Machine-learning estimates, not calculations

| Formula | Theory | Remark | Result |
|---|---|---|---|
| Hf$_{2}$Si(211) with a Ni$_{3}$C(01$\bar{1}$2) overlayer | ML-predicted r2SCAN+rVV10 | - | work of interfacial separation 4.39 J m-2 |
| Pt$_{5}$Se$_{4}$(001) with a TiW(110) [bcc (110)] overlayer | ML-predicted r2SCAN+rVV10 | - | work of interfacial separation 3.66 J m-2 |
| Ba$_{3}$SnO(110) with a W$_{2}$B(001) overlayer | ML-predicted r2SCAN+rVV10 | - | work of interfacial separation 1.24 J m-2 |
| P63mc CdS(0001)B on F-43m InP(111)B | ML-predicted r2SCAN+rVV10 | - | work of interfacial separation 0.93 J m-2 |
| Ir(001) on MgTiO3(0001) (ilmenite structure) | ML-predicted r2SCAN+rVV10 | this method failed a lab check: a work of adhesion's change between two substrates | work of separation (WoS) 1.03 J m-2 |
| F-43m CuCl(100) on P63mc GaN(10-10) | ML-predicted r2SCAN+rVV10 | - | work of interfacial separation 0.92 J m-2 |
| cubic Tl2PtCl6(111) on cubic BeS(111)A | ML-predicted r2SCAN+rVV10 | - | work of interfacial separation 0.7 J m-2 |
| ZnTe(110) with an YNiSb(100) overlayer | ML-predicted r2SCAN+rVV10 | - | work of interfacial separation 0.94 J m-2 |
| AuSn(10$\bar{1}$1) with a Nb$_{3}$Se$_{4}$(10$\bar{1}$0) overlayer | ML-predicted r2SCAN+rVV10 | - | work of interfacial separation 1.25 J m-2 |
| Pm-3m NiAl(110) on Pnma Ca3SiO(100) | ML-predicted r2SCAN+rVV10 | this method failed a lab check: work of separation | work of interfacial separation 1.29 J m-2 |
| ThNi$_{2}$(0001) with an Y$_{5}$Ge$_{3}$(0001) overlayer | ML-predicted r2SCAN+rVV10 | - | work of interfacial separation 3.28 J m-2 |
| Sr$_{3}$SnO(100) with a WC(10$\bar{1}$1) overlayer | ML-predicted r2SCAN+rVV10 | - | work of interfacial separation 1.96 J m-2 |
| film of Pt(001) on V-terminated V$_{3}$Si(111) | ML-predicted r2SCAN+rVV10 | this method has passed no lab check, and failed one on pairs that react | work of separation (WoS) 5.65 J m-2 |
| BiSe$_{2}$(100) with a TiPtSn(110) overlayer | ML-predicted r2SCAN+rVV10 | - | work of interfacial separation 2.24 J m-2 |
| Ba$_{2}$ZrO$_{4}$(001) with a Ni$_{2}$In$_{3}$(01$\bar{1}$1) overlayer | ML-predicted r2SCAN+rVV10 | this method failed a lab check: work of separation | work of interfacial separation 0.84 J m-2 |
| Ca(111) on NaF(001) (rock salt structure) | ML-predicted r2SCAN+rVV10 | this method failed a lab check: a work of adhesion's change between two substrates | work of separation (WoS) 0.36 J m-2 |
| VTc(110) with a TiB(101) overlayer | ML-predicted r2SCAN+rVV10 | - | work of interfacial separation 4.72 J m-2 |
| CsN$_{3}$(110) with a MoB$_{2}$(10$\bar{1}$4) overlayer | ML-predicted r2SCAN+rVV10 | this method failed a lab check: work of separation | work of interfacial separation 0.36 J m-2 |
| SrS(100) with a hexagonal BN(0001) overlayer | ML-predicted r2SCAN+rVV10 | - | work of interfacial separation 0.34 J m-2 |
| tetragonal BaTiO$_{3}$(110) with a PtTe(0001) overlayer | ML-predicted r2SCAN+rVV10 | this method failed a lab check: work of separation | work of interfacial separation 0.38 J m-2 |
| film of Ag(111) on B-terminated MgB$_{2}$(10$\bar{1}$4) | ML-predicted r2SCAN+rVV10 | this method has passed no lab check, and failed one on pairs that react | work of separation (WoS) 1.77 J m-2 |
| Sr(111) on VC(110) (rock salt structure) | ML-predicted r2SCAN+rVV10 | this method has passed no lab check, and failed one on pairs that react | work of separation (WoS) 2.63 J m-2 |
| AlN(10$\bar{1}$0) with a ZnGeN$_{2}$(100) overlayer | ML-predicted r2SCAN+rVV10 | - | work of interfacial separation 4.75 J m-2 |
| Bi(01$\bar{1}$2) with an Au(100) overlayer | ML-predicted r2SCAN+rVV10 | - | work of interfacial separation 1.6 J m-2 |
| Pm-3m TiIr3(111) on Pm-3m Cu3Au(111) | ML-predicted r2SCAN+rVV10 | - | work of interfacial separation 4.15 J m-2 |
| MgSb$_{2}$O$_{6}$(001) with an orthorhombic perovskite BaTiO$_{3}$(100) overlayer | ML-predicted r2SCAN+rVV10 | - | work of interfacial separation 2.05 J m-2 |
| FeF$_{2}$(101) with a TaIr$_{3}$(111) overlayer | ML-predicted r2SCAN+rVV10 | this method failed a lab check: work of separation | work of interfacial separation 1.76 J m-2 |
| PdTe$_{2}$(0001) with a NbB$_{2}$(0001) overlayer | ML-predicted r2SCAN+rVV10 | - | work of interfacial separation 2.84 J m-2 |
| MgAu(111) with a TiB$_{2}$(10$\bar{1}$1) overlayer | ML-predicted r2SCAN+rVV10 | - | work of interfacial separation 2.16 J m-2 |
| ScS(100) with a PrHg(100) overlayer | ML-predicted r2SCAN+rVV10 | - | work of interfacial separation 1.75 J m-2 |
| Cs$_{2}$ZrCl$_{6}$(110) with a Ti$_{3}$AlC(110) overlayer | ML-predicted r2SCAN+rVV10 | this method failed a lab check: work of separation | work of interfacial separation 1.1 J m-2 |
| Bi$_{2}$Te$_{3}$(0001) with a VIr$_{3}$(100) overlayer | ML-predicted r2SCAN+rVV10 | this method failed a lab check: work of separation | work of interfacial separation 1.96 J m-2 |